Estimates, from a fitted model

Each compound, then its ML-estimated atomic volume [Å³]
BaZnPb2O4: 17.83
AgCaAsSe3 (Cc): 24.3
orthorhombic Cs2CeTe4Ag3 (Pnma, orthorhombic): 34.0
AsF9OW: 15.12
Co2.97Ni0.03Ru: 11.78
Na3.76K0.24WO5: 13.18
BaHfSi2Te7: 32.8
PdY2CaO5: 12.83
GaSiH6N: 11.23
InSbS4: 23.7
O4SrTi2: 11.53
Ga2H14Zr4S5N2: 13.28
FeCeS2O: 17.87
K0.3Na0.7HC4O4F2: 12.04
Dy2W3H2Cr2O17: 11.60
CsGaO2: 18.28